ML-r2SCAN meta-GGA predicts that Sc2La2SiN3 [R-3m] has a N(E_F) of 0.207 per eV per atom.
ML-r²SCAN+rVV10 predicts that PdTh₄ [Pmc2₁] has a N(E_F) of 1.18 per eV per atom.
ML-r2SCAN meta-GGA predicts that Ca₂Ti₃Nb₆Fe₂Ge₁₀ [P4/mbm] has a N(E_F) of 0.429 per eV per atom.
ML-r2SCAN meta-GGA gives La4Au2In5 [P2/m] a N(E_F) of 0.73 per eV per atom.
ML-DFT (PBEsol) gives Ba₄La₁₂Ni₁₆Sn₂₉Bi₃ [Cmm2] a N(E_F) of 0.509 per eV per atom.
ML-r2SCAN meta-GGA gives Ti7Co2Mo6Se20 [P4mm] a N(E_F) of 0.274 per eV per atom.
ML-r2SCAN meta-GGA predicts that Hf₅Mn₆Al [Immm] has a N(E_F) of 0.78 per eV per atom.
ML-r2SCAN meta-GGA gives TiCr₃As₄ [P2/m] a N(E_F) of 0.370 per eV per atom.
ML-r²SCAN+rVV10 predicts that Ca₃Bi₂As [Immm] has a N(E_F) of 0.372 per eV per atom.
ML-r2SCAN meta-GGA predicts that RbTa₈Pb₄O₂Ba₆ [P-3m1] has a N(E_F) of 0.448 per eV per atom.
ML-r2SCAN meta-GGA predicts that Ni9Te [P4/mmm] has a N(E_F) of 1.21 per eV per atom.
ML-r2SCAN meta-GGA gives Ba₄AgMg₃ [P4/mmm] a N(E_F) of 0.93 per eV per atom.